In place of calculations or measurements, all entries below give a machine-learned model's estimate of what the named method would yield. Some random noise has been added.

Using ML-HSE06, we find that the binding energy (positive if they attract) (between neutral defects) for a S–Mg defect pair (S$_\text{Ge}$–Mg$_\text{Si}$) in zinc-blende GeSi (F$\bar{4}$3m, compositionally ordered alloy) is 3.0 eV.
What does ML-HSE06 give for the interstitial-to-cluster binding energy of interstitial W added to the vacancy-dopant cluster C4V in diamond-cubic Ge (Fd-3m) (remark: all defects neutral)? about 4.7 eV.
As for a nearest-neighbor Va_Ge–Li_i pair in zinc-blende Si0.5Ge0.5 (#216, ordered alloy structure), the Eb (energy released on pairing) for neutral defects with ML-HSE06 comes out at about 1.3 eV.
The predicted stepwise interstitial binding energy for a vacancy whose nearest neighbours include four Zn in α-germanium with a single Na interstitial attached (remark: all defects neutral), using ML-HSE06, is about 2.30 eV.
As for the Cr_i-Co_i associate in diamond cubic Si (Fd-3m), the binding energy (positive if they attract) (between neutral defects) with ML-HSE06 comes out at 1.19 eV.
With exchange and correlation described by ML-HSE06, the pairing energy (positive if bound) for neutral pair from neutral constituents for substitutional cobalt paired with platinum in an interstitial position in Ge is 1.8 eV.
The value we adopt for the ML-HSE06 complex binding energy (positive = bound) for neutral pair from neutral constituents of Hf on Ge's site next to N on Ge's site in diamond-cubic Ge (Fd-3m) is about 2.6 eV.
For La on Ge's site next to interstitial Nb in diamond-cubic Ge (Fd-3m), the binding energy (positive if they attract) (between neutral defects) expected from ML-HSE06 is 2.3 eV.
